At the ML-r2SCAN+rVV10 and r2SCAN level, CsAl2Ag2BiS6 [P-1] shows a hole effective mass including the polaron correction of 3.3 m_e.
According to ML-r²SCAN, NaBrO3 [R3c] has a hole effective mass including the polaron correction of 12 m_e.
According to ML-r2SCAN+rVV10 and r2SCAN, Cu3NbSe2Te2 [Cmm2] has a hole effective mass including the polaron correction of 0.4 m_e.
According to ML-r2SCAN+rVV10 and r2SCAN, the sodium scandium selenide NaScSe2 [R-3m] has a hole effective mass including the polaron correction of 0.8 m_e.
According to ML-r²SCAN, Tl3Ge2Au3S7 [P-1] has a hole effective mass including the polaron correction of 1.5 m_e.
At the ML-r2SCAN+rVV10 and r2SCAN level, FrLaTe2 [R-3m] shows a hole effective mass including the polaron correction of 1.0 m_e.
At the ML-r2SCAN+rVV10 and r2SCAN level, the sodium scandium oxide NaScO2 [R-3m] shows a hole effective mass including the polaron correction of 4 m_e.
According to ML-r²SCAN, pyrochlore Dy2O7Sn2 has a hole effective mass including the polaron correction of 5 m_e.
At the ML-r2SCAN+rVV10 and r2SCAN level, Co3F2H8O [Fdd2] shows a hole effective mass including the polaron correction of 9 m_e.
At the ML-r²SCAN level, CdSe [F-43m] shows a hole effective mass including the polaron correction of 0.9 m_e.
At the ML-r2SCAN+rVV10 and r2SCAN level, the sodium zinc indium selenide NaZnInSe3 [Imm2] shows a hole effective mass including the polaron correction of 0.9 m_e.
According to ML-r²SCAN, the lithium iron technetium oxide Li4Fe5TcO10 [P1] has a hole effective mass including the polaron correction of 7 m_e.